Predictions of a model fitted to DFT.

Compound; Functional; Valence offset (film less substrate) [eV]
tetragonal LiOH(001) on orthorhombic Ba2ZnAs2(010); ML-r2SCAN+rVV10 with HSE06 band edges; -4.4